Compound & Symmetry & Method & Remark & Result \\
\hline
Nb₁₁Co₅Tc₂ (100) surface & #223 & ML-r2SCAN meta-GGA & - & γ_surf 2.8 J/m2 \\
melt-quenched amorphous Si–As–Te–Se (6 at.% Si, 52 at.% As, 35 at.% Te and 7 at.% Se) & - & ML-HSE06 hybrid DFT & a learned potential made the glass & estimated gap without tail states 1.5 eV \\